Machine-learning estimates, not calculations

When tetragonal Zr9S2(001)/cubic SrSe(100) is calculated with ML-predicted r²SCAN+rVV10 (remark: this method failed a lab check: work of separation), the work of separation is 1.08 J/m2.
We ran ML-predicted r²SCAN+rVV10 on cubic Mo3Si(111)/hexagonal Ru(0001) and found that its work of separation is 5.01 J/m2.
We ran ML-predicted r²SCAN+rVV10 on orthorhombic Cu2SnTe3(010)/rhombohedral CsICl2(01-12) (remark: this method failed a lab check: work of separation) and found that its work of separation is 0.29 J/m2.
When cubic TiN(100)/cubic V3Sb(100) is calculated with ML-predicted r²SCAN+rVV10, the work of separation is 2.82 J/m2.
We ran ML-predicted r²SCAN+rVV10 on tetragonal CoPt(100)/orthorhombic LaAsTe(100) (remark: this method failed a lab check: work of separation) and found that its work of separation is 2.39 J/m2.
We ran ML-predicted r²SCAN+rVV10 on Im-3m Nb(110) on Pm-3m NbRh3(110) and found that its work of separation is 5.03 J/m2.
We ran ML-predicted r²SCAN+rVV10 on the interface between Rh(111) and NaCl(001) (remark: this method failed a lab check: a work of adhesion's change between two substrates) and found that its work of separation is 0.51 J/m2.
When Pnma PtGe(001) on I-42d ZnGeAs2(100) is calculated with ML-predicted r²SCAN+rVV10 (remark: this method failed a lab check: work of separation), the work of separation is 1.52 J/m2.
When tetragonal TiH2(112)/chalcopyrite AgAlTe2(110) is calculated with ML-predicted r²SCAN+rVV10 (remark: this method failed a lab check: work of separation), the work of separation is 1.02 J/m2.
We ran ML-predicted r²SCAN+rVV10 on P6322 Ni3N(0001) on I4/mmm MoSi2(001) and found that its work of separation is 4.85 J/m2.
When tetragonal Nb5Te4(110)/NaTl-type LiGa(111) is calculated with ML-predicted r²SCAN+rVV10, the work of separation is 0.62 J/m2.
We ran ML-predicted r²SCAN+rVV10 on MAX-phase Ti2AlN(0001)/hexagonal LiO(11-20) (remark: this method failed a lab check: work of separation) and found that its work of separation is 7.68 J/m2.
We ran ML-predicted r²SCAN+rVV10 on hexagonal Ta2GaC(0001)/rhombohedral MgPSe3(0001) (remark: this method failed a lab check: work of separation) and found that its work of separation is 3.61 J/m2.
When Fm-3m NbN(100) on I4/mcm Ni2B(101) is calculated with ML-predicted r²SCAN+rVV10, the work of separation is 3.23 J/m2.
We ran ML-predicted r²SCAN+rVV10 on I4/mmm Y2BiO2(001) on Pnma NiGe(011) and found that its work of separation is 2.38 J/m2.
We ran ML-predicted r²SCAN+rVV10 on Fd-3m LiGa(100) on Fm-3m TiN(100) and found that its work of separation is 1.55 J/m2.